Neural-network predictions for known or invented materials

Calculations on Nb3HfCa3N8 (space group R-3m) with ML-DFT-r2SCAN yield a bare plasma frequency ωpl of 2.93 eV. Calculations on amorphous Si52Ge35Ba13 oxynitride with 22% N with ML-r2SCAN with HSE06's shift (remark: a learned potential made the glass; this method failed a lab check) yield a predicted Tauc optical gap of 4.60 eV. With ML-r2SCAN+rVV10, we obtain for amorphous Hf38Ga24Ta23Zr15 oxide (remark: a learned potential made the glass) a density ρ of 7.60 g cm⁻³. Calculations on amorphous La66H34 at 2.102 g/cm³ with ML-r2SCAN+rVV10 (remark: a learned potential made the glass) yield a formation energy of -0.33 eV atom⁻¹. Calculations on MoZn6 (space group Fm-3m) with ML-DFT-r2SCAN yield a shear modulus G of 55 GPa. Calculations on the (11-20) surface plane of CuPd2Ga (space group R3m) with ML-RPBE yield an adsorption energy of OH calculated with the RPBE functional of 0.22 eV. Calculations on Al2Pd2Rh4C (space group I4/mmm) with ML-DFT-r2SCAN yield a predicted band-gap energy of 0.00 eV. With ML-r2SCAN+rVV10, we obtain for the Al(001)/β-YF3-structured YF3(001) interface (remark: this method failed a lab check) a work of separation of 0.52 J/m2.